Estimates, from a fitted model

Columns: ML-estimated refractive index; ML-estimated highest zone-center phonon frequency [cm-1]; ML-estimated linear thermal expansion coefficient [ppm/K]; ML-estimated bulk modulus B [GPa]
Sc2H3S9P3 is 2.23 1600 17 19.0
Y0.13Nd0.87VO4 is 2.01 880 4.6 116
F2 is 1.41 1100 44 4.01
CuBr2O6 is 1.85 930 28 23.2
FeH4(BrO)2 is 1.75 2400 22 23.3
BaMgSi2O6 is 1.67 1100 11 80
Cd2O is 2.83 340 18 71
Na3LaV2O8 is 1.80 910 16 60